{"formula": "BiSAt", "sg": "P21/m", "xc": "ML-r²SCAN shifted to the HSE06 gap+SOC", "photon energy at which the direct absorption coefficient reaches 10 μm⁻¹ [eV]": 1.59}